Estimates, from a fitted model

Columns: ML-estimated Vickers hardness H_V [GPa]; ML-estimated Debye temperature [K]; ML-estimated enthalpy of formation [eV per atom]; ML-estimated total thermal conductivity [W m⁻¹ K⁻¹]
Ta2Tl is 3.52 224 0.12 13
Ba3SrSi2 is 1.56 182 -0.41 0.8
ZnNa2SO5 is 3.04 407 -2.0 1.8
TaErB4 (Pbam, orthorhombic) is 21.0 663 -0.8 40
Ta0.165Te0.165Fe0.45Al0.22 is 7.9 329 -0.29 5.4
Tm3.09Ca1.91Ge4 is 3.93 292 -0.9 11
Pr0.05La0.95Au0.936Sb2 is 2.24 218 -0.8 14
Sm2LaSbO7 is 9.2 444 -3.3 1.5
SnAs2 is 2.32 241 -0.08 15
Nb2Si is 13.8 484 -0.61 28
MgNi3Y3 (Cmcm, orthorhombic) is 3.59 250 -0.36 16
YClCo5Ge6 is 8.0 430 -0.45 13
ScB0.31Rh3C0.69 is 6.3 391 -0.66 3.6
germanium carbide (F-43m, cubic) is 25.6 754 0.11 623
Hf0.27Ta0.73B2 is 23.8 651 -0.77 69
Dy2TiGa2 is 4.82 298 -0.60 5.0